Properties predicted by machine learning for possibly hypothetical materials:

Ni3Cr on amorphous ZrO2
functional: ML-r²SCAN
remark: a learned potential made the glass; this method failed a lab check
effective metal work function: 4.34 eV

Pt3Nb on amorphous SiO2
functional: ML-r²SCAN
remark: a learned potential made the glass; this method failed a lab check
effective metal work function: 4.73 eV

ZrO2 with a crystalline IrWC2 overlayer, with 4.5 O/nm² at the interface
functional: ML-r²SCAN
remark: a learned potential made the glass; this method failed a lab check
effective metal work function: 4.60 eV

NbIr on amorphous HfSiO4
functional: ML-r²SCAN
remark: a learned potential made the glass; this method failed a lab check
effective metal work function: 4.28 eV

ZrO2 with an AuCa overlayer
functional: ML-r²SCAN
remark: a learned potential made the glass; this method failed a lab check
effective metal work function: 3.57 eV

Al2O3 with an Al3Hf overlayer, with 4.5 O/nm² at the interface
functional: ML-r²SCAN
remark: a learned potential made the glass; this method failed a lab check
effective metal work function: 3.61 eV

PbPt on amorphous SiO2
functional: ML-r²SCAN
remark: a learned potential made the glass; this method failed a lab check
effective metal work function: 3.85 eV

Al2O3 with a crystalline Ta3Pd overlayer
functional: ML-r²SCAN
remark: a learned potential made the glass; this method failed a lab check
effective metal work function: 4.09 eV

Al2O3 with a CdNi overlayer
functional: ML-r²SCAN
remark: a learned potential made the glass; this method failed a lab check
effective metal work function: 3.88 eV

Al2O3 with a Ba3Ti overlayer, with 4.5 O/nm² at the interface
functional: ML-r²SCAN
remark: a learned potential made the glass; this method failed a lab check
effective metal work function: 3.05 eV

HfSiO4 with a Mo3Ba overlayer
functional: ML-r²SCAN
remark: a learned potential made the glass; this method failed a lab check
effective metal work function: 3.64 eV

SiO2 with a Ru3Pt overlayer
functional: ML-r²SCAN
remark: a learned potential made the glass; this method failed a lab check
effective metal work function: 4.64 eV

HfSiO4 with a CaIn overlayer
functional: ML-r²SCAN
remark: a learned potential made the glass; this method failed a lab check
effective metal work function: 3.68 eV

Al2O3 with a Rh3Si overlayer
functional: ML-r²SCAN
remark: a learned potential made the glass; this method failed a lab check
effective metal work function: 4.70 eV

Al3Ga on amorphous Al2O3 with 2 O/nm² between them
functional: ML-r²SCAN
remark: a learned potential made the glass; this method failed a lab check
effective metal work function: 3.66 eV

CoRe on amorphous Al2O3 with 4.5 O/nm² between them
functional: ML-r²SCAN
remark: a learned potential made the glass; this method failed a lab check
effective metal work function: 5.04 eV

crystalline NiN on amorphous HfO2 with 7 O/nm² between them
functional: ML-r²SCAN
remark: a learned potential made the glass; this method failed a lab check
effective metal work function: 5.47 eV

HfO2 with a Cd3Fe overlayer
functional: ML-r²SCAN
remark: a learned potential made the glass; this method failed a lab check
effective metal work function: 3.81 eV

SiO2 with a crystalline W3Zr overlayer
functional: ML-r²SCAN
remark: a learned potential made the glass; this method failed a lab check
effective metal work function: 3.95 eV

Al2O3 with a largely disordered Ca3Sc overlayer
functional: ML-r²SCAN
remark: a learned potential made the glass; this method failed a lab check
effective metal work function: 3.17 eV

HfSiO4 with a Ti3Sb overlayer, with 2 O/nm² at the interface
functional: ML-r²SCAN
remark: a learned potential made the glass; this method failed a lab check
effective metal work function: 4.04 eV

HfO2 with a largely disordered W3Ba overlayer, with 7 O/nm² at the interface
functional: ML-r²SCAN
remark: a learned potential made the glass; this method failed a lab check
effective metal work function: 3.32 eV

HfO2 with a crystalline Pd3Zr overlayer, with 4.5 O/nm² at the interface
functional: ML-r²SCAN
remark: a learned potential made the glass; this method failed a lab check
effective metal work function: 4.54 eV

HfO2 with a crystalline Ti3Mg overlayer
functional: ML-r²SCAN
remark: a learned potential made the glass; this method failed a lab check
effective metal work function: 3.56 eV

Al2O3 with a crystalline TiZr overlayer, with 2 O/nm² at the interface
functional: ML-r²SCAN
remark: a learned potential made the glass; this method failed a lab check
effective metal work function: 3.60 eV

Al2O3 with a crystalline Ni3Hf overlayer
functional: ML-r²SCAN
remark: a learned potential made the glass; this method failed a lab check
effective metal work function: 4.06 eV

HfO2 with a BeZr overlayer, with 7 O/nm² at the interface
functional: ML-r²SCAN
remark: a learned potential made the glass; this method failed a lab check
effective metal work function: 3.53 eV

ZrO2 with a crystalline Si3W overlayer, with 4.5 O/nm² at the interface
functional: ML-r²SCAN
remark: a learned potential made the glass; this method failed a lab check
effective metal work function: 3.91 eV

Al2O3 with a crystalline ZrC overlayer, with 2 O/nm² at the interface
functional: ML-r²SCAN
remark: a learned potential made the glass; this method failed a lab check
effective metal work function: 3.54 eV

crystalline Mo3ScN4 on amorphous HfO2
functional: ML-r²SCAN
remark: a learned potential made the glass; this method failed a lab check
effective metal work function: 3.78 eV

HfO2 with a crystalline AuMo overlayer, with 4.5 O/nm² at the interface
functional: ML-r²SCAN
remark: a learned potential made the glass; this method failed a lab check
effective metal work function: 5.03 eV

MnZr on amorphous SiO2
functional: ML-r²SCAN
remark: a learned potential made the glass; this method failed a lab check
effective metal work function: 3.60 eV